Calculated results with some random noise added

monoclinic hafnium(IV) oxide, indium at the hafnium position neighboring silicon at the hafnium position (InHf–SiHf) by approximate HSE (remark: the host may rearrange around In_Hf–Si_Hf(+1)) -> (+/0) charge transition level above the VBM 0.44 eV